Estimates, from a fitted model

# ML-estimated E_g [electron volts]; ML-estimated ion-clamped dielectric constant; ML-estimated volume per atom V₀ [Å³]; ML-estimated highest Γ-point phonon frequency [cm⁻¹]
Sr1.98Ba0.02PbO4 (Pbam, orthorhombic): 1.89 4.33 15.52 586
Pb0.74Sr0.26Se: 0.90 14.5 29.2 118
Li2ZnSiS4 (Pmn21): 4.00 4.38 19.33 548
Cu1.99Cd1.03Ge0.99S0.24Se3.76: 1.31 8.8 22.8 318
Eu3WO7: 2.75 4.55 13.79 791
C7H7Cl2CoN7: 3.61 2.92 12.30 3471
CuAl0.08Ga0.92Te2: 1.34 9.5 26.9 270
LuRbTe2: 2.49 5.9 35.7 144
Ca4P2Se: 1.87 6.9 25.1 336
VIO: 1.71 5.2 20.6 593
K3Zr2Cs3Se7: 2.56 3.86 37.1 276
Sr2FeNbO6: 2.12 5.1 12.49 809
Rb2NaInCl6: 4.65 2.66 28.0 304
AuEuPS4 (Pnma): 2.14 6.0 23.1 530
In32Ir6Se21: 0.92 11.8 24.8 218
HoFe3TeO9: 1.93 5.1 11.13 762